Approximate values: calculated results with some random noise added.

In approximate HSE06 hybrid DFT, the binding energy (positive if they attract) (between neutral defects) associated with an Au(Si)-Se(Si) pair in diamond cubic elemental silicon (#227) is about 1.5 eV.
With exchange and correlation described by approximate HSE06 hybrid DFT, the binding energy (positive if they attract) (between neutral defects) for In on Si's site next to In on Si's site in diamond cubic Si (Fd-3m) is about 1.09 eV.
According to approximate HSE06 hybrid DFT, the binding energy (positive if they attract) (between neutral defects) for a Si(C)-Ti(Si) pair in 4H-carborundum (#186) equals about 0.30 eV.
Next is a Zr(Y)-v(O) pair in cubic yttrium sesquioxide (#206), where approximate HSE06 hybrid DFT puts the binding energy (positive if they attract) (between neutral defects) at about 0.77 eV.
Using approximate HSE06 hybrid DFT, we find that the binding energy (positive if they attract) (between neutral defects) for an O(N)-v(N) pair in c-boron nitride (remark: O_N–v_N can rearrange into a lower defect; v_N can rearrange into a lower defect) is 3.3 eV.
Approximate HSE06 hybrid DFT | a P(Ge)-Fᵢ pair in diamond-cubic germanium (#227) | binding energy (positive if they attract) (between neutral defects) | about 1.11 eV
For Ga on Al's site next to Hf on Al's site in wurtzite AlN (P63mc), the binding energy (positive if they attract) (between neutral defects) expected from approximate HSE06 hybrid DFT is about 0.55 eV.
When a F(O)-v(Ti) pair in anatase (titanium(IV) oxide) (remark: the host may rearrange around F_O–v_Ti(0); the host may rearrange around v_Ti(0)) is treated with approximate HSE06 hybrid DFT, the binding energy (positive if they attract) (between neutral defects) is 2.0 eV.
With exchange and correlation described by approximate HSE06 hybrid DFT, the binding energy (positive if they attract) (between neutral defects) for a v(O)-v(O) pair in cubic scandium sesquioxide is -0.25 eV.
At the approximate HSE06 hybrid DFT level, the binding energy (positive if they attract) (between neutral defects) for a vacancy of Si next to interstitial F in diamond cubic Si (Fd-3m) is 3.5 eV.
Next is a Ge(Al)-Zn(Al) pair in corundum (aluminum(III) oxide), where approximate HSE06 hybrid DFT puts the binding energy (positive if they attract) (between neutral defects) at 6.44 eV.
Property: binding energy (positive if they attract) (between neutral defects); system: N on B's site next to O on N's site in h-BN (P63/mmc); approximate HSE06 hybrid DFT value: 3.9 eV.
[approximate HSE06 hybrid DFT] The binding energy (positive if they attract) (between neutral defects) for a Ba(Hf)-C(O) pair in m-hafnium(IV) oxide (remark: the host may rearrange around Ba_Hf(0)) is 5.2 eV.
This section concerns a S(O)-Liᵢ pair in wurtzite zinc monoxide (#186), whose binding energy (positive if they attract) (between neutral defects) in approximate HSE06 hybrid DFT is 0.76 eV.
According to approximate HSE06 hybrid DFT, the binding energy (positive if they attract) (between neutral defects) for a Mg(Zr)-Fᵢ pair in monoclinic zirconium(IV) oxide (remark: Mg_Zr–F_i(-1) can rearrange into a lower defect; Mg_Zr–F_i can rearrange into a lower defect; the host may rearrange around F_i(0); F_i can rearrange into a lower defect) equals about 0.90 eV.
For a Ca(La)-v(O) pair in rhombohedral perovskite lanthanum aluminium oxide, we find the approximate HSE06 hybrid DFT binding energy (positive if they attract) (between neutral defects) to be about 4.19 eV.
Turning to a F(O)-N(O) pair in sinoite (disilicon dinitride oxide) (remark: the host may rearrange around F_O(0)), the approximate HSE06 hybrid DFT binding energy (positive if they attract) (between neutral defects) amounts to 3.49 eV.
